Estimates from a network trained on simulations for real and hypothetical materials (not first-principles results).

rhombohedral TcMn2Zn3O9 [R-3m] was studied in ML-r²SCAN+U, where its compression modulus equals 188 GPa.
Pt2Cu [C2/m] was studied in ML-r2SCAN, where its compression modulus equals 236 GPa.
Within ML-r²SCAN+U, orthorhombic MnLi10O6 [Pnma] is found to have a compression modulus of 87 GPa.
trigonal Fe3Ti2Mg12Sr6As3O34 [P3c1] was studied in ML-r2SCAN, where its compression modulus equals 137 GPa.
La3Cd5 [Cmcm] was studied in ML-r2SCAN, where its compression modulus equals 49 GPa.
tetragonal InSrAs [P4/nmm] was studied in ML-r²SCAN+rVV10, where its compression modulus equals 40 GPa.
trigonal Au5PdCu4Ba2 [P-3m1] was studied in ML-r2SCAN, where its compression modulus equals 82 GPa.
Within ML-r2SCAN, tetragonal Tl5Pd14CoBH4 [P4/m] is found to have a compression modulus of 146 GPa.